Formula	Theory	Density (d) [g/cc]
a-Ga$_{10}$Sb$_7$Se$_{70}$S$_{13}$ (at.%)	an ML model of a learned potential	4.2
amorphous Si43Mg31Al26 oxide	an ML model of a learned potential	2.6